Approximate values from a learned model for known or invented materials.

Task: estimate the ML-LDA result for InCa₂N in P6₃/mmc.
Answer: shear modulus 22 GPa

Task: estimate the ML-r2SCAN result for BiLaLiH in P4/nmm.
Answer: hole mass 0.30 m_e

Task: estimate the ML-r2SCAN result for Be₃Fr₂S₄ in Ibam.
Answer: mean electron mass 0.5 electron masses

Task: estimate the ML-r²SCAN with HSE06 band edges result for Ge on Al's site in Ru3Al2Ge3 in P-1 (in the growth that favours it most) (remark: further charges may be stable).
Answer: formation energy with Fermi level in mid gap 0.3 eV

Q: What does ML-r2SCAN give for Ba6ZnCd2As6 in P2/m?
A: The bulk modulus is 38 GPa.

Q: What does ML-HSE06 give for K3SbO3 in P213?
A: The electronic permittivity is 2.8.

Task: estimate the ML-HSEsol result for ReCdRb₂S₄ in I4̄2m.
Answer: static permittivity 8

Task: estimate the ML-r2SCAN result for amorphous Ti60Ca35Y5 oxynitride with 47% N (remark: a learned potential made the glass).
Answer: static dielectric constant 23

Task: estimate the ML-r2SCAN result for AuHfSb₂ in Amm2.
Answer: predicted band gap 0.0 eV

Task: estimate the ML model of a dielectric-dependent hybrid + spin-orbit coupling result for BaSnO₃/Pb₀.₅Sr₀.₅SnO₃ grown on Sr₀.₅Pb₀.₅HfO₃(001) (remark: this method failed a lab check).
Answer: hole barrier from the first layer into the second -0.9 eV

Q: What does ML-HSE06 + spin-orbit coupling give for Al₀.₆₈₇₅In₀.₃₁₂₅P/Al₀.₇₅In₀.₂₅As grown on GaAs(110) (remark: this method failed a lab check)?
A: The electron barrier from the first layer into the second is 0.0 eV.

Q: What does ML-r²SCAN+rVV10 with HSE06 band edges give for a film of cubic InP (111)A on trigonal SrMg₂N₂ (0001)?
A: The valence offset (film less substrate) is 0.4 eV.

Q: What does ML-r2SCAN give for Pt₉Rh₃Ti₄ in Pm3̄m?
A: The shear modulus is 125 GPa.

Task: estimate the ML-HSE06 + spin-orbit coupling result for Zn₀.₇₅Mg₀.₂₅O/Al₀.₈₇₅In₀.₁₂₅N grown on GaN(0001) (remark: this method failed a lab check).
Answer: electron barrier from the first layer into the second 0.7 eV

Task: estimate the ML-r²SCAN with HSE06 band edges result for ErS on diamond(110) (remark: this method failed a lab check; 4f levels left out).
Answer: electron barrier 4.2 eV

Q: What does ML-r²SCAN with HSE06 band edges give for ZrNi₂Ga deposited on Ge (001) (remark: this method failed a lab check)?
A: The electron barrier is 0.4 eV.

Task: estimate the ML-HSE06 result for Cu4Ag2SnWS8 in C2.
Answer: energy of formation -0.4 eV per atom

Task: estimate the ML-HSE06, on the structure from r²SCAN+U result for VTiLiRb₂O₆ in R3m.
Answer: electronic permittivity 3.1

Task: estimate the ML-r²SCAN with HSE06 band edges result for F_O in TiSr₂O₃F₂ in P4/nmm (at the chemical potential limit most favorable to the defect) (remark: further charges may be stable).
Answer: formation energy with Fermi level in mid gap -0.8 eV

Task: estimate the ML-HSE06 result for VMoSrO₆ in P312.
Answer: predicted band gap 2.3 eV

Task: estimate the ML-r²SCAN+rVV10 result for the TiN (110)/1L GaTe junction.
Answer: unrelaxed work of separation 1.1 J/m²

Q: What does ML-RPBE give for a (100)-oriented BaS surface in Fm3̄m?
A: The adsorption energy of H by RPBE is 1.5 eV.

Task: estimate the ML model of a dielectric-dependent hybrid + spin-orbit coupling result for β-AlGa₀.₇₅In₀.₂₅O₃/β-AlGa₀.₅In₀.₅O₃ grown on β-Ga₂O₃(010) (remark: this method failed a lab check).
Answer: electron barrier from the first layer into the second -0.6 eV

Q: What does ML-r2SCAN give for amorphous H₀.₇Al₀.₃ (density 1.790 g/cm³) (remark: a learned potential made the glass)?
A: The static dielectric constant is 8.